Machine-learning estimates, not calculations

Calculations on the V_C-F_i complex in 4H-SiC with ML-HSE06 yield a stabilization energy of the pair in v_C(+1) + F_i(+1) → v_C–F_i(+2) of 3.11 eV.